Machine-learning estimates, not calculations

Crystal  Method  Remark  Work of interfacial separation [J/m2]
Pm-3m Ti3AlC(100) on P21/c As2Se3(010)  surrogate r2SCAN+rVV10  this method failed a lab check: work of separation  2.46
film of I41md NbAs(103) on R-3c InF3(10-11)  surrogate r2SCAN+rVV10  this method failed a lab check: work of separation  1.16
film of P6/mmm AlB2(0001) on P63/mmc NiSb(10-10)  surrogate r2SCAN+rVV10  -  1.24
film of P63/mmc Ru(10-10) on P63/mmc Re(0001)  surrogate r2SCAN+rVV10  -  5.87